Machine-learning estimates, not calculations

{"compound": "zinc-blende aluminum arsenide", "space_group": "F-43m, no. 216", "system": "tungsten atom occupying an aluminum lattice site neighboring a nickel interstitial defect", "method": "ML-hybrid DFT (HSE06)", "binding energy (positive if they attract) (W_Al(+2) + Ni_i(0) → W_Al–Ni_i(+2)) [eV]": 0.23}
{"compound": "corundum (aluminum oxide)", "system": "calcium atom occupying an aluminum lattice site neighboring a phosphorus atom occupying an aluminum lattice site", "method": "estimated hybrid DFT (HSE06)", "binding energy (positive if they attract) (between neutral defects) [eV]": 4.28}
{"compound": "hafnia", "space_group": "Pca21, no. 29", "system": "hafnium antisite on the oxygen site neighboring a sodium atom occupying a hafnium lattice site", "method": "estimated hybrid DFT (HSE06)", "binding energy (positive if they attract) (between neutral defects) [eV]": 9.47}
{"compound": "silicon carbide", "space_group": "P63mc, no. 186", "system": "migration of the calcium interstitial, 4H, q = +2", "method": "estimated DFT (r2SCAN)", "migration barrier [eV]": 2.22}
{"compound": "lanthana", "space_group": "P-3m1, no. 164", "system": "migration of the zirconium interstitial, hexagonal, q = +4", "method": "ML-predicted DFT (r2SCAN)", "migration barrier [eV]": 1.79}
{"compound": "β-Si3N4", "space_group": "P63/m", "system": "B on Si's site next to Zr on Si's site", "method": "surrogate hybrid DFT (HSE06)", "binding energy (positive if they attract) (B_Si(0) + Zr_Si(0) → B_Si–Zr_Si(0)) [eV]": 0.45}
{"compound": "gallium(III) arsenide", "space_group": "F-43m, no. 216", "system": "vacancy-assisted diffusion of substitutional chlorine on arsenic sites, zinc-blende, q = -1", "method": "surrogate DFT (r2SCAN)", "migration barrier [eV]": 2.8}
{"compound": "diamond-cubic germanium", "system": "native germanium interstitial neighboring a hydrogen interstitial defect", "method": "surrogate hybrid DFT (HSE06)", "binding energy (positive if they attract) (Ge_i(0) + H_i(+1) → Ge_i–H_i(+1)) [eV]": 1.97}
{"compound": "HfZrO4", "space_group": "Pc", "system": "Ca on Zr's site next to Cd on Hf's site, an ordered alloy", "method": "estimated hybrid DFT (HSE06)", "binding energy (positive if they attract) (Ca_Zr(0) + Cd_Hf(0) → Ca_Zr–Cd_Hf(0)) [eV]": 0.89}
{"compound": "monoclinic ZrO2", "space_group": "P21/c", "system": "S on O's site next to interstitial F", "method": "estimated hybrid DFT (HSE06)", "remark": "shallow levels aren't counted", "transition level above valence band (+6/+5) [eV]": 0.33}
{"compound": "wurtzite gallium(III) nitride", "system": "beryllium atom occupying a gallium lattice site neighboring an iodine atom occupying a nitrogen lattice site", "method": "ML-estimated hybrid DFT (HSE06)", "binding energy (positive if they attract) (Be_Ga(-1) + I_N(+2) → Be_Ga–I_N(+1)) [eV]": 2.22}
{"compound": "2H-tungsten diselenide", "system": "fluorine atom occupying a selenium lattice site neighboring a silicon atom occupying a selenium lattice site", "method": "ML-hybrid DFT (HSE06)", "remark": "shallow levels aren't counted", "transition level above valence band (+1/0) [eV]": 0.08}
{"compound": "hafnon (hafnium orthosilicate)", "system": "nitrogen atom occupying an oxygen lattice site neighboring an antimony atom occupying a hafnium lattice site", "method": "surrogate hybrid DFT (HSE06)", "remark": "shallow levels aren't counted", "transition level above valence band (+2/+1) [eV]": 0.94}
{"compound": "wurtzite AlN", "space_group": "P63mc", "system": "As on N's site next to Ca on Al's site", "method": "surrogate hybrid DFT (HSE06)", "binding energy (positive if they attract) (between neutral defects) [eV]": 1.04}
{"compound": "α-quartz silicon dioxide", "space_group": "P3221, no. 154", "system": "phosphorus atom occupying a silicon lattice site neighboring a hydrogen interstitial defect", "method": "ML-estimated hybrid DFT (HSE06)", "remark": "shallow levels aren't counted", "transition level above valence band (+2/0) [eV]": 3.31}
{"compound": "Y3Al5O12", "space_group": "Ia-3d", "system": "Ru migration by the interstitial mechanism, garnet, charge +2", "method": "ML-DFT (r2SCAN)", "migration barrier [eV]": 1.3}
{"compound": "gallium antimonide", "space_group": "F-43m, no. 216", "system": "vacancy-assisted diffusion of substitutional tungsten on gallium sites, zinc-blende, q = -2", "method": "ML-predicted DFT (r2SCAN)", "migration barrier [eV]": 1.9}
{"compound": "Si2N2O", "space_group": "Cmc21", "system": "Ba on Si's site next to N on O's site", "method": "ML-hybrid DFT (HSE06)", "binding energy (positive if they attract) (Ba_Si(+1) + N_O(+1) → Ba_Si–N_O(+2)) [eV]": 2.78}
{"compound": "zincite (zinc(II) oxide)", "system": "indium atom occupying a zinc lattice site neighboring a titanium atom occupying a zinc lattice site", "method": "estimated hybrid DFT (HSE06)", "binding energy (positive if they attract) (In_Zn(+1) + Ti_Zn(+2) → In_Zn–Ti_Zn(+3)) [eV]": -0.88}
{"compound": "stannic oxide", "space_group": "P42/mnm, no. 136", "system": "migration of the platinum interstitial, rutile, q = 0", "method": "ML-predicted hybrid DFT (HSE06)", "migration barrier [eV]": 0.84}
{"compound": "zinc(II) selenide", "space_group": "F-43m, no. 216", "system": "vacancy-assisted diffusion of substitutional lanthanum on zinc sites, zinc-blende, q = -1", "method": "ML-estimated DFT (r2SCAN)", "migration barrier [eV]": 1.79}
{"compound": "zinc-blende gallium(III) phosphide", "system": "fluorine atom occupying a phosphorus lattice site neighboring a molybdenum atom occupying a gallium lattice site", "method": "surrogate hybrid DFT (HSE06)", "binding energy (positive if they attract) (F_P(0) + Mo_Ga(-1) → F_P–Mo_Ga(-1)) [eV]": 1.22}
{"compound": "rutile titania", "space_group": "P42/mnm, no. 136", "system": "chlorine atom occupying an oxygen lattice site neighboring a rhenium atom occupying a titanium lattice site", "method": "ML-estimated hybrid DFT (HSE06)", "remark": "shallow levels aren't counted", "transition level above valence band (+3/+2) [eV]": 2.36}
{"compound": "copper(I) oxide", "space_group": "Pn-3m, no. 224", "system": "migration of the tin interstitial, cuprite, q = +4", "method": "ML-predicted DFT (r2SCAN)", "migration barrier [eV]": 1.25}